Calculated results with some random noise added

3C-SiC, complex of a B_Si substitution and a H atom at an interstitial site
functional: approximate HSE06
binding energy of the 0 complex: 2.65 eV

monoclinic HfO2, single Ta atom replacing Hf and the Ba_Hf substitutional defect on neighbouring sites
functional: approximate HSE06
reaction energy gain for Ba_Hf(-2) + Ta_Hf(+1) → Ba_Hf–Ta_Hf(-1): 0.61 eV

wurtzite AlN (P63mc), Ca at a site normally held by Al and Ge substituting for Al side by side
functional: approximate HSE06
energy gain upon Ca_Al(+1) + Ge_Al(+1) → Ca_Al–Ge_Al(+2): -0.11 eV